Predictions of a model fitted to DFT for materials that may not exist (not simulated directly)

amorphous In26Se34Zr40; ML-r²SCAN+rVV10 (remark: a learned potential made the glass); mass density 6.3 g/cm³
amorphous H71B29 oxynitride with 14% N; ML-r²SCAN+rVV10 (remark: a learned potential made the glass); mass density 2.6 g/cm³
amorphous B12Fe82P6; ML-r2SCAN (remark: a learned potential made the glass); mass density 7.3 g/cm³
amorphous Al89Y11 oxide; ML-r²SCAN+rVV10 (remark: a learned potential made the glass); mass density 3.4 g/cm³
amorphous B19Co28Cr7Fe46; ML-r2SCAN (remark: a learned potential made the glass); mass density 7.6 g/cm³
amorphous Zr0.71Ti0.23Ta0.06O2.03; ML-r²SCAN+rVV10 (remark: a learned potential made the glass); mass density 5.4 g/cm³
amorphous Ta88Sn7Nb5 oxide; ML-r²SCAN+rVV10 (remark: a learned potential made the glass); mass density 7.3 g/cm³
amorphous Al0.49Ti0.31W0.2O1.955; ML-r²SCAN+rVV10 (remark: a learned potential made the glass); mass density 4.4 g/cm³
amorphous SiAlOxNy (Si:Al = 81:19, O:N = 94:6); ML-r²SCAN+rVV10 (remark: a learned potential made the glass); mass density 2.4 g/cm³
amorphous Ta77Ba23 oxide; ML-r²SCAN+rVV10 (remark: a learned potential made the glass); mass density 7.2 g/cm³
amorphous Al40Ca34P26 oxide; ML-r²SCAN+rVV10 (remark: a learned potential made the glass); mass density 2.9 g/cm³
amorphous Ge15Se69Te16; ML-r²SCAN+rVV10 (remark: a learned potential made the glass); mass density 4.5 g/cm³
amorphous WHfMgOxNy (W:Hf:Mg = 61:20:19, O:N = 93:7); ML-r²SCAN+rVV10 (remark: a learned potential made the glass); mass density 6.3 g/cm³
amorphous HfSiMgOxNy (Hf:Si:Mg = 67:20:13, O:N = 82:18); ML-r²SCAN+rVV10 (remark: a learned potential made the glass); mass density 7.7 g/cm³
amorphous La0.42Al0.33Ta0.14Zr0.11O1.695; ML-r²SCAN+rVV10 (remark: a learned potential made the glass); mass density 5.7 g/cm³
amorphous Lu0.54Ba0.46O1.27; ML-r²SCAN+rVV10 (remark: a learned potential made the glass); mass density 7.1 g/cm³
amorphous Si0.72B0.18Hf0.1O1.91; ML-r²SCAN+rVV10 (remark: a learned potential made the glass); mass density 2.7 g/cm³
amorphous La60Fe25Sr15 oxynitride with 15% N; ML-r²SCAN+rVV10 (remark: a learned potential made the glass); mass density 5.8 g/cm³
amorphous B5Fe87P8; ML-r2SCAN (remark: a learned potential made the glass); mass density 7.3 g/cm³
amorphous Al5Se58Te37; ML-r²SCAN+rVV10 (remark: a learned potential made the glass); mass density 4.9 g/cm³
amorphous Cr21Fe65W9Y5; ML-r2SCAN (remark: a learned potential made the glass); mass density 8.4 g/cm³
amorphous Al6Ga32Ni37Zr25; ML-r2SCAN (remark: a learned potential made the glass); mass density 7.3 g/cm³
amorphous Cu50Zr34Co16 oxide; ML-r²SCAN+rVV10 (remark: a learned potential made the glass); mass density 5.6 g/cm³
amorphous Si57Zr43; ML-r2SCAN (remark: a learned potential made the glass); mass density 5.2 g/cm³